ML-r2SCAN+rVV10 predicts that cubic SnBe2O4 [Fd-3m] has an effective mass of electrons of 0.38 mₑ.
ML-r2SCAN, without spin-orbit coupling, over all directions gives hexagonal PbSn3O8 [P63/mcm] an effective mass of electrons of 0.208 mₑ.